ZnMnSiO4 (No. 22) | ML-r2SCAN+U | predicted least direct gap 2.6 eV